Within ML-r²SCAN+rVV10, tetragonal CsYHgTe3 (No. 127) is found to have an incompressibility of 25.6 GPa.